Surrogate-model predictions

crystal, symmetry, system, functional, result
3C-SiC, F-43m, Ge on Si's site next to O on C's site, ML-predicted HSE06 hybrid DFT, binding energy (positive if they attract) (Ge_Si(0) + O_C(+2) → Ge_Si–O_C(+2)) 0.1 eV
c-In₂O₃, -, Mg substitutional on In neighboring a Li substitutional on In (Mg(In)–Li(In)), estimated HSE06 hybrid DFT, binding energy (positive if they attract) (Fermi level at the conduction band's bottom) -0.76 eV
2H-MoS2, P63/mmc, Fe on Mo's site next to P on S's site, ML-estimated HSE06 hybrid DFT, binding energy (positive if they attract) (between neutral defects) 0.15 eV
diamond-cubic Ge, Fd-3m, Ag on Ge's site next to interstitial Co, ML-HSE06 hybrid DFT, binding energy (positive if they attract) (Ag_Ge(-2) + Co_i(+1) → Ag_Ge–Co_i(-1)) 0.92 eV
CuAu-I ordered InGaAs2, P-4m2, "Be on Ga's site next to Mo on In's site, an ordered alloy", ML-estimated HSE06 hybrid DFT, binding energy (positive if they attract) (Be_Ga(-1) + Mo_In(+1) → Be_Ga–Mo_In(0)) 0.23 eV
quartz (SiO₂), #154, Cu interstitial neighboring an Ag substitutional on Si (Cuᵢ–Ag(Si)), ML-estimated HSE06 hybrid DFT, binding energy (positive if they attract) (Fermi level at the valence band's top) 1.07 eV
InGaZnO₄, #10, "W substitutional on In neighboring a Li substitutional on Ga (W(In)–Li(Ga)), an ordered alloy", surrogate HSE06 hybrid DFT, binding energy (positive if they attract) (Li_Ga(-2) + W_In(+2) → Li_Ga–W_In(0)) 1.46 eV
HfSiO₄, #141, Y substitutional on Hf neighboring a Sc substitutional on Si (Y(Hf)–Sc(Si)), ML-predicted HSE06 hybrid DFT, binding energy (positive if they attract) (Sc_Si(+1) + Y_Hf(-1) → Sc_Si–Y_Hf(0)) 0.52 eV
AlN, -, Si substitutional on Al neighboring an As substitutional on N (Si(Al)–As(N)), surrogate HSE06 hybrid DFT, binding energy (positive if they attract) (Fermi level at mid-gap) 0.35 eV
C, #227, vacancy neighboring Ga at a substitutional site (V(C)–Ga(C)), surrogate HSE06 hybrid DFT, binding energy (positive if they attract) (Fermi level at the conduction band's bottom) 6.52 eV
GaAs, -, O substitutional on As neighboring a K substitutional on Ga (O(As)–K(Ga)), ML-predicted HSE06 hybrid DFT, binding energy (positive if they attract) (K_Ga(0) + O_As(+1) → K_Ga–O_As(+1)) 1.78 eV
tetragonal SnO, -, Sn interstitial neighboring a Mg substitutional on Sn (Snᵢ–Mg(Sn)), ML-HSE06 hybrid DFT, binding energy (positive if they attract) (between neutral defects) 2.19 eV